Surrogate-model predictions

Task: estimate the surrogate r2SCAN+rVV10 result for a BaMoO3(110) [Pm-3m]/CuScO2(10-10) [P63/mmc] junction (remark: this method failed a lab check: work of separation).
Answer: ideal work of separation (W_sep) 1.22 J/m2

Q: What does surrogate r2SCAN+rVV10 give for P63/mmc Mg(0001) on Pm-3m SrTl(100)?
A: The ideal work of separation (W_sep) is 1.45 J/m2.